Task: estimate the ML-r2SCAN+rVV10 result for Ni2Si(101) [Pnma] on Al2O3(0001) [R-3c], fit 2 (remark: this method failed a lab check).
Answer: work of separation 1.47 J m⁻²

Task: estimate the ML-r2SCAN with HSE06 band edges result for the BAs(110)/NbZn3 interface (remark: this method failed a lab check).
Answer: electron barrier height 1.45 eV

Q: What does ML-HSE06 give for jimboite (manganese orthoborate)?
A: The predicted band gap is 4.25 eV.

Task: estimate the ML-r²SCAN result for Nb3Ni3S4 (space group P-1).
Answer: intrinsic resistivity at 300 K 128 μΩ-cm

Task: estimate the ML-r2SCAN+rVV10 result for CsGa4Sb3As2 (space group P6_3mc) (at 300 K).
Answer: lattice thermal conductivity κ_pure of isotopically pure material 4.9 W/(m·K)

Q: What does ML-HSE06 give for K2TiRe2Pb2O14 (space group P31m)?
A: The predicted band gap is 3.18 eV.

Q: What does ML-r²SCAN give for a (211)-oriented surface of LuWB4 (space group Pbam)?
A: The surface energy γ is 2.57 J m⁻².

Q: What does ML-r2SCAN+rVV10 with HSE06 band edges give for substitutional neodymium on the zinc site in ordered Mg0.5Zn0.5Se (space group P3m1) (in the growth that favours it most) (remark: further charges may be stable)?
A: The defect formation energy with E_F halfway between the VBM and CBM is 0.81 eV.

Q: What does ML-r²SCAN give for Cr3Fe6SiSe14 (space group Cc)?
A: The orientation-averaged linear expansion coefficient α(300 K) is 12.1 ×10⁻⁶ K⁻¹.

Q: What does ML-r²SCAN give for the crystalline HfC/amorphous HfSiO4 interface (remark: a learned potential made the glass; this method failed a lab check)?
A: The EWF is 4.71 eV.

Task: estimate the ML-r2SCAN+U result for Mn2BeZn6Cl18 (space group C2/c).
Answer: bulk modulus B_0 14.8 GPa

Q: What does ML-r²SCAN give for TlRuTeO6 (space group P312)?
A: The ε_∞ is 6.02.

Task: estimate the ML-r²SCAN result for Y2Ti3TeSe5 (space group P-6m2).
Answer: shear modulus 47.2 GPa

Task: estimate the ML-r²SCAN result for the NbFe/amorphous ZrO2 interface (remark: a learned potential made the glass).
Answer: W_sep (unrelaxed) 3.25 J m⁻²

Q: What does ML-r2SCAN with HSE06's shift give for melt-quenched amorphous (La2O3)0.484(TiO2)0.361(Y2O3)0.156 (remark: a learned potential made the glass; this method failed a lab check)?
A: The predicted Tauc optical gap is 4.69 eV.

Q: What does ML-r2SCAN+rVV10 with HSE06 band edges give for the CaF2(111) [Fm-3m]/TaBO4(100) [I4_1/amd] heterointerface?
A: The valence band offset of CaF2 with respect to TaBO4 is -1.92 eV.